ML estimates for known or invented materials (not simulated directly)

* cubic Pd (100)/tetragonal CuInSe2 (110): ML-r²SCAN+rVV10 (remark: this method failed a lab check) work of separation W_sep 2.16 J/m^2
* tetragonal Sr4As2O (001)/cubic GaN (110): ML-r²SCAN+rVV10 (remark: this method failed a lab check) work of separation W_sep 1.13 J/m^2
* cubic YB12 (110)/tetragonal Ba2OTe (001): ML-r²SCAN+rVV10 (remark: this method failed a lab check) work of separation W_sep 0.84 J/m^2
* tetragonal HgCdTe2 (100) [zincblende (110)]/hexagonal ZnS (0001)A: ML-r²SCAN+rVV10 (remark: this method failed a lab check) work of separation W_sep 0.57 J/m^2
* tetragonal CrO2 (101)/cubic Au (111): ML-r²SCAN+rVV10 (remark: this method failed a lab check) work of separation W_sep 1.09 J/m^2
* orthorhombic LaFeO3 (100)/rhombohedral Ga2O3 (10-11), coincidence cell 2: ML-r²SCAN+rVV10 (remark: this method failed a lab check) work of separation W_sep 2.20 J/m^2
* cubic Ta (110)/orthorhombic Sr2SnS4 (100): ML-r²SCAN+rVV10 (remark: this method failed a lab check) work of separation W_sep 2.68 J/m^2
* tetragonal TaO2 (110)/tetragonal PbTiO3 (210): ML-r²SCAN+rVV10 (remark: this method failed a lab check) work of separation W_sep 1.80 J/m^2
* tetragonal BaTe3 (001)/tetragonal CdZnTe2 (100) [zincblende (110)], coincidence cell 3: ML-r²SCAN+rVV10 (remark: this method failed a lab check) work of separation W_sep 0.34 J/m^2
* cubic Pt (111)/cubic Co2MnSi (110): ML-r²SCAN+rVV10 (remark: this method failed a lab check) work of separation W_sep 4.76 J/m^2
* W (111) [Pm-3n]/monoclinic LaTaO4 (100): ML-r²SCAN+rVV10 (remark: this method failed a lab check) work of separation W_sep 2.20 J/m^2
* cubic RbCaF3 (100)/tetragonal CaWO4 (001): ML-r²SCAN+rVV10 (remark: this method failed a lab check) work of separation W_sep 0.80 J/m^2
* tetragonal LaOBr (001)/rhombohedral NaHF2 (01-12): ML-r²SCAN+rVV10 (remark: this method failed a lab check) work of separation W_sep 0.19 J/m^2
* monoclinic La2Si2O7 (011)/trigonal Ag2BaS2 (0001): ML-r²SCAN+rVV10 (remark: this method failed a lab check) work of separation W_sep 0.92 J/m^2
* hexagonal GaN (11-20)/rhombohedral Bi2Te3 (0001): ML-r²SCAN+rVV10 (remark: this method failed a lab check) work of separation W_sep 0.42 J/m^2
* tetragonal Hf5Te4 (100)/cubic BAs (110): ML-r²SCAN+rVV10 (remark: this method failed a lab check) work of separation W_sep 0.82 J/m^2